# Learned estimates of DFT results for materials that may not exist

CdZnS2 [Pmn21] | ML-r2SCAN | largest shear piezoelectric modulus d: 8.7 pC/N